Surrogate-model predictions

With ML-hybrid DFT (HSE06), we obtain for a nickel–yttrium defect pair (Ni<sub>i</sub>–Y<sub>Zr</sub>) in m-zirconium(IV) oxide a pairing energy (positive if bound) for neutral defects of 3.16 eV.
With ML-estimated hybrid DFT (HSE06), we obtain for an yttrium–barium defect pair (Y<sub>Hf</sub>–Ba<sub>Hf</sub>) in ferroelectric orthorhombic hafnium(IV) oxide (remark: shallow levels aren't counted) a (3−/−) charge transition level above the VBM of 1.66 eV.
Calculations on a nitrogen–lithium defect pair (N<sub>i</sub>–Li<sub>i</sub>) in 4H-carborundum with ML-predicted hybrid DFT (HSE06) yield a pairing energy (positive if bound) for n-type limit, E<sub>F</sub> = E<sub>c</sub> of 1.86 eV.
With ML-predicted hybrid DFT (HSE06), we obtain for Br on N's site next to P on N's site in wurtzite GaN in P63mc a pairing energy (positive if bound) for neutral defects of 0.13 eV.
With ML-estimated hybrid DFT (HSE06), we obtain for a vanadium interstitial defect neighboring a substitutional antimony dopant in diamond cubic elemental silicon in Fd-3m, No. 227 (remark: shallow levels aren't counted) a (+/2+) charge transition level above the VBM of 0.63 eV.